Rough figures, taken from calculations and perturbed at random.

With exchange and correlation described by approximate r2SCAN, the energy relative to the main interface site (Ga site, third atomic layer of GaN) for Sn replacing Al or Ga at the interface of AlN grown on GaN(0001) (2.85 x 10^14 cm^-2) is about 0.0 eV.
With approximate r2SCAN, the E(Ge site, interior of Ge) − E(main interface site) for the Ge/Si(001) heterojunction with Sb on an interfacial Ge or Si site (1.69 x 10^14 cm^-2) is about 0.18 eV.
For substitutional Se on the Ge site at the GaAs/Ge(110) interface (1.46 x 10^14 cm^-2), the E(Ge site, interior of Ge) − E(main interface site) at the approximate HSE06 level of theory is 0.4 eV.
According to approximate r2SCAN, the ΔE (substituting for Si in Si atomic layer 3, relative to the main interface site) for Ga in place of Ge or Si at the interface of Si0.75Ge0.25 on Si(001) (1.69×10¹⁴ per cm²) (remark: the alloy is an ordered stand-in) equals about 0.11 eV.
Approximate r2SCAN | O in place of As at the interface of Al0.25Ga0.75As on GaAs(001) (1.56×10¹⁴ per cm²) | E(As site, bulk Al<sub>0.25</sub>Ga<sub>0.75</sub>As) − E(main interface site) | 0.04 eV
[approximate r2SCAN] The E(Ga site, bulk In<sub>0.5</sub>Ga<sub>0.5</sub>P) − E(main interface site) for Mn replacing Ga or In at the interface of In<sub>0.5</sub>Ga<sub>0.5</sub>P grown on GaAs(001) (1.56 x 10^14 cm^-2) is 0.01 eV.
We consider Cd replacing Al or Ga at the interface of Al<sub>0.5</sub>Ga<sub>0.5</sub>As grown on GaAs(001) (1.56 x 10^14 cm^-2), for which the approximate r2SCAN energy on the Ga site in the eighth atomic layer of GaAs relative to the main interface site is about -0.07 eV.
Entry for S substituting for Ge or Si at the interface between Si<sub>0.5</sub>Ge<sub>0.5</sub> and the Ge(001) substrate (1.55 x 10^14 cm^-2) (remark: the alloy is an ordered stand-in): approximate r2SCAN E(Ge site, bulk Si<sub>0.5</sub>Ge<sub>0.5</sub>) − E(main interface site) = about 0.0 eV.
Approximate HSE06 puts the energy with respect to the main interfacial site when substituting for gallium in the fourth atomic layer of In<sub>0.5</sub>Ga<sub>0.5</sub>P for Mg replacing Al, Ga or In at the interface of In<sub>0.5</sub>Al<sub>0.5</sub>P grown on (001) In<sub>0.5</sub>Ga<sub>0.5</sub>P (1.55 x 10^14 cm^-2) at about 0.0 eV.
The approximate r2SCAN result for the energy relative to the main interface site (Ge site, third atomic layer of Si<sub>0.25</sub>Ge<sub>0.75</sub>) of indium replacing germanium or silicon at the interface between the Ge layer and the Si<sub>0.25</sub>Ge<sub>0.75</sub>(001) substrate (1.59 x 10^14 cm^-2) (remark: the alloy is an ordered stand-in) is 0.15 eV.
Next is Bi in place of Ge or Si at the interface of Si0.75Ge0.25 on Si(110) (1.19×10¹⁴ per cm²) (remark: the alloy is an ordered stand-in), where approximate r2SCAN puts the E(Si site, bulk Si<sub>0.75</sub>Ge<sub>0.25</sub>) − E(main interface site) at 0.05 eV.
In approximate r2SCAN, the energy change on moving from the main interface site to an interstitial site in the interface associated with the Cl interstitial at the interface between GaAs and the Ge(110) substrate (1.46 x 10^14 cm^-2) is about -0.03 eV.
Here the E(Ga site, bulk GaAs) − E(main interface site) for Zn replacing Al or Ga at the interface of Al<sub>0.5</sub>Ga<sub>0.5</sub>As grown on GaAs(001) (1.56 x 10^14 cm^-2) is given by approximate HSE06 as -0.02 eV.
The approximate r2SCAN number for the E(Si site, 1st atomic layer of Si) − E(main interface site) of B incorporated on Ge or Si sites at the boundary between the Si<sub>0.5</sub>Ge<sub>0.5</sub> layer and the underlying Si(001) (1.69 x 10^14 cm^-2) (remark: the alloy is an ordered stand-in) is 0.05 eV.
Turning to arsenic replacing germanium or silicon at the interface between the Ge layer and the Si<sub>0.25</sub>Ge<sub>0.75</sub>(001) substrate (1.59 x 10^14 cm^-2) (remark: the alloy is an ordered stand-in), the approximate HSE06 energy relative to the main interface site (Ge site, third atomic layer of Si<sub>0.25</sub>Ge<sub>0.75</sub>) amounts to about 0.1 eV.
